Approximate values from a learned model for known or invented materials:

Compound	Symmetry	System	Theory	Remark	Result
TiAs2O7	C2/c	point defect Al_Ti	ML-HSE06	further charges may be stable	(0/1-) CTL above the VBM 0.81 eV
OsNa2K3O6	C2/m	-	ML-r2SCAN	-	static relative permittivity 12.5
Y impurity in Mo at T = 800 K	-	-	ML-r2SCAN	-	free energy of grain boundary segregation -1.41 eV
Gd2Si2O7(1 0 -1) surface	P21/c	from the bulk band edges	ML-HSE06	-	ionization energy 8.31 eV
melt-quenched amorphous TaGeTeSe (atomic ratio Ta:Ge:Te:Se = 25:28:38:9)	-	-	ML-r²SCAN+rVV10	a learned potential made the glass	density 7.33 g/cm3
melt-quenched amorphous SiO (atomic ratio Si:O = 94:6, 2.358 g/cc)	-	-	ML-r²SCAN+rVV10	a learned potential made the glass	formation energy per atom (E_form) 0.02 eV/atom
K6Y3Np2ScS12	P-1	-	ML-r2SCAN	-	predicted band-gap energy 0.96 eV
La6S5	C2/m	-	ML-r²SCAN+rVV10	-	shear modulus μ 36.8 GPa
amorphous Zr87Fe13 oxide	-	-	ML-r²SCAN+rVV10	a learned potential made the glass	Young's modulus of elasticity 135 GPa
Al3Na7O8	P-1	point defect Na_i, in the growth that favours it most	ML-r²SCAN with HSE06 band edges	further charges may be stable	defect formation energy at mid-gap -0.62 eV
SnS2 monolayer supported on W (110)	-	-	ML-r²SCAN+rVV10 with HSE06 band edges	this method failed a lab check	Schottky barrier height for electrons 0.97 eV
NbGdK6B6H32	C2/c	-	ML-r2SCAN	-	hole effective mass 8.3 m_e
AuAg2RbS2	C2/m	-	ML-r²SCAN+rVV10	-	hole effective mass 0.59 m_e
In0.25Al0.75As0.375P0.625/In0.375Al0.25Ga0.375P heterostructure on a (001) In0.1875Ga0.8125As substrate	-	-	ML-HSE06+SOC	this method failed a lab check	conduction band offset of the second layer with respect to the first layer 0.14 eV
Pd(001) on AlN(11−20) (wurtzite structure)	-	-	ML-r²SCAN+rVV10 with HSE06 band edges	-	Schottky barrier height for electrons 3.46 eV
tetragonal VNi3 (112)/tetragonal CsN3 (101) stack	-	-	ML-r²SCAN+rVV10	this method failed a lab check	work per unit area to separate the interface into two free surfaces 1.00 J/m²
YIn0.75Sc0.25O3/KNbO3 heterostructure on a (001) NdScO3 substrate	-	-	an ML model of a dielectric-dependent hybrid+SOC	this method failed a lab check	valence band offset of the first layer with respect to the second layer -0.16 eV
In0.3125Ga0.6875As0.75Sb0.25/In0.6875Al0.3125P on Ge(110)	-	-	ML-HSE06+SOC	this method failed a lab check	conduction band offset of the second layer with respect to the first layer 0.37 eV
Sc8C3O3N(0001) surface	R-3m	-	ML-RPBE	-	ΔE_ads(OH) at the RPBE level -2.53 eV
La0.5Y0.5Al0.25In0.75O3/SrSn0.75Ti0.25O3 on SrTiO3(001)	-	-	an ML model of a dielectric-dependent hybrid+SOC	this method failed a lab check	valence band offset of the first layer with respect to the second layer 0.69 eV
LaTlO3	Pcca	-	ML-r2SCAN	-	hole effective mass 2.13 m_e
HfSe2 monolayer supported on Ta (110)	-	-	ML-r²SCAN+rVV10 with HSE06 band edges	this method failed a lab check	Schottky barrier height for electrons 0.30 eV
amorphous Ta40Sb60	-	-	ML-r²SCAN+rVV10	a learned potential made the glass	density 9.77 g/cm3
Sn8Pd3Ni5CoZr8(0001) surface	R3m	-	ML-PBEsol	-	specific surface energy 1.79 J/m²
CdCu2SiTe4(1 1 0) surface	I-42m	from the bulk band edges	ML-HSE06	-	ionization energy 5.45 eV
melt-quenched amorphous SbTe (atomic ratio Sb:Te = 29:71)	-	-	ML-r²SCAN+D3	a learned potential made the glass	formation energy per atom (ΔEf) 0.02 eV/atom
La4V3Se9S	R-3m	-	ML-r2SCAN	-	predicted band-gap energy 0.00 eV
BeZnCu6Te2S3	Pm	-	ML-r²SCAN+rVV10	-	bulk modulus B0 79 GPa
Co6YbGe6(10-11) surface	P6/mmm	-	an ML model of the study of adsorption in HSE06+D4 (starting from r²SCAN's structures)	-	energy of adsorption of hydrogen from D4-corrected HSE06 -0.77 eV
Th9As2PPb6	P-3m1	-	ML-LDA	-	formation energy from the elements -0.75 eV/atom
β-ThCl4 (001)/cubic Ti2C (110) stack	-	-	ML-r²SCAN+rVV10	this method failed a lab check	work per unit area to separate the interface into two free surfaces 1.57 J/m²
RuTe2	Pnnm	Ir on Te's site	ML-HSE06	further charges may be stable	(0/1-) CTL above the VBM 0.32 eV